Estimates for ideal, clean interfaces

surrogate r2SCAN+rVV10 gives R-3m Sr2NBr(0001) on R-3m Sr2NI(0001) a work of separation of 1.1 J/m². surrogate r2SCAN+rVV10 gives the cubic TiIr₃ (100)/cubic CdTe (110) interface (remark: this method failed a lab check: work of separation) a work of separation of 2.32 J/m². surrogate r2SCAN+rVV10 gives the bcc Na (110)/orthorhombic Bi₂GeO₅ (100) interface (remark: this method failed a lab check: work of separation) a work of separation of 1.28 J/m². surrogate r2SCAN+rVV10 gives the orthorhombic LiB₃O₅ (100)/ferroelectric orthorhombic HfO₂ (110) interface a work of separation of 1.65 J/m².